Compound & Space group & Case & Theory & Remark & Result \\
\hline
Mo & - & isolated Rh impurity & ML-r2SCAN meta-GGA & - & solution energy E$_{sol}$ (elemental solute reference) 0.60 eV \\
intermetallic In$_3$Ga$_8$Sn & R3m, no. 160 & (11$\bar{2}$0) face & an ML model of the study of adsorption in HSE06 (starting from r²SCAN+rVV10's structures) & - & S adsorption energy (HSE06) -0.58 eV \\
MgCoP$_2$O$_7$ & C2, no. 5 & - & ML-HSE06 hybrid DFT & without LO-TO splitting & highest Γ-point phonon frequency 1169 1/cm \\
Cs$_2$GeF$_6$ & Fm$\bar{3}$m, no. 225 & (331) face, from the bulk band edges & ML-HSE06 hybrid DFT & - & IP 10.01 eV \\
rock-salt ThP(100)/tetragonal AgTaF$_6$(001) & - & - & ML-r²SCAN+rVV10 with HSE06 band edges & this method failed a lab check & electron barrier height 0.63 eV \\
SiCdSe$_4$ & P2/m, no. 10 & - & ML-r2SCAN meta-GGA & - & estimated band gap 0.21 eV \\
amorphous Al59Sb34Sc7 oxide & - & - & ML-r2SCAN meta-GGA & a learned potential made the glass & ΔE$_{form}$ -2.66 eV atom⁻¹ \\
Y$_3$Ge$_5$ on α-Ga$_2$O$_3$(11$\bar{2}$0) & - & - & ML-r2SCAN meta-GGA & - & interfacial energy -3.80 J/m2 \\
Ga2Ag3Sb7F24 & P-4m2 & - & ML-HSE06 hybrid DFT & - & high-frequency relative permittivity 2.78 \\
SmV3O9 & C2/c & - & ML-HSE06 hybrid DFT & 4f levels left out & estimated band gap 4.28 eV \\
Mo(110)/scheelite-type HfGeO$_4$(112) & - & - & ML-r²SCAN+rVV10 with HSE06 band edges & - & electron barrier height 2.30 eV \\
Ag3Pt on amorphous HfO2 with 4.5 O/nm² between them & - & - & ML-r2SCAN meta-GGA & a learned potential made the glass; this method failed a lab check & effective work function 5.88 eV \\
WSe$_4$Cl & P$\bar{1}$, no. 2 & - & ML-r²SCAN+rVV10 & - & effective mass of a hole (m*$_h$) 1.48 m_0 \\
intermetallic MgTaMoAl & P4mm, no. 99 & - & ML-r2SCAN meta-GGA & - & formation energy per atom -0.11 eV atom⁻¹ \\
MgZn3TeS3 & P3m1 & - & ML-r²SCAN+rVV10, quasi-harmonic to first order & - & mean linear thermal expansion coefficient at 300 K from r2SCAN 6.9 10⁻⁶/K \\
intermetallic Sc$_4$Pt$_2$Cu & R$\bar{3}$m, no. 166 & - & ML-r2SCAN meta-GGA & - & plasma frequency 3.43 eV \\
Ga$_7$Ge$_{23}$Se$_{70}$ glass (at.%) & - & - & ML-r²SCAN+D3 & a learned potential made the glass & ΔE$_{form}$ -0.21 eV atom⁻¹ \\
aluminum antimonide (AlSb) & - & Si substituting for Al & ML-r²SCAN+rVV10 with HSE06 band edges & further charges may be stable & (0/+) donor level above the valence band 1.46 eV \\
Hf2W3Si4 & Pnma & (101) surface & ML-r2SCAN meta-GGA & - & vacuum work function 4.26 eV \\
two-layer HfTeS$_4$ & - & - & ML-r²SCAN+rVV10 & this method failed a lab check & work of separation W$_{sep}$ 0.256 J/m2 \\
Pnma Sr3GeO(100) on R3c Ag3AsSe3(11-20) & - & - & ML-r²SCAN+rVV10 with HSE06 band edges & - & band offset VBM(Sr$_3$GeO) − VBM(Ag$_3$AsSe$_3$) 0.81 eV \\
yttrium bismuth tungsten oxide (Y$_2$Bi$_2$W$_3$O$_{15}$) & P1, no. 1 & Nd substituting for Y, optimal growth conditions for forming the defect & ML-r²SCAN with HSE06 band edges & further charges may be stable & E$_{form}$ (E$_F$ at midgap) 0.09 eV \\
orthorhombic RuGa$_2$(001) on an orthorhombic CaH$_2$(100) substrate & - & - & ML-r²SCAN+rVV10 & this method failed a lab check & W$_{sep}$ 1.55 J/m2 \\
Fe$_{56}$Ni$_{24}$W$_{20}$ glass (at.%) & - & - & ML-r2SCAN meta-GGA & a learned potential made the glass & volumetric mass density 11.04 g/cm³ \\
Rb$_2$AgSbO$_4$ & P4/mmm, no. 123 & - & ML-r2SCAN meta-GGA & - & r2SCAN electronic dielectric constant 4.02 \\
Ir(001) on Bi2O3(010) (bismite structure) & - & - & ML-r²SCAN+rVV10 with HSE06 band edges & - & electron barrier height 1.52 eV \\
strontium yttrium magnesium arsenide (Sr$_2$Y$_5$Mg$_{11}$As$_6$) & Cm, no. 8 & - & ML-r2SCAN meta-GGA & - & formation energy per atom -0.76 eV atom⁻¹ \\
ZrNbFe8GeC & P4/nmm & - & ML-r2SCAN meta-GGA & - & plasma frequency 2.59 eV \\
niobium vanadium sulfide (NbV$_{27}$S$_{48}$) & C2/m, no. 12 & - & ML-r²SCAN+rVV10 & - & estimated band gap 0.00 eV \\
zirconium indium nitride (Zr$_4$In$_2$N) & I4$_1$/amd, no. 141 & neutral Zr monovacancy, under zirconium-rich conditions & ML-r2SCAN meta-GGA & - & defect formation enthalpy ΔH$_f$ 1.74 eV \\
La$_{34}$H$_{18}$O$_2$ & C2, no. 5 & - & ML-r²SCAN+rVV10 & - & formation energy per atom -0.52 eV atom⁻¹ \\
europium vanadium zinc carbide (EuV$_5$Zn$_2$C$_{13}$) & Pmna, no. 53 & (111) face & ML-r2SCAN meta-GGA & - & surface energy 1.51 J/m2 \\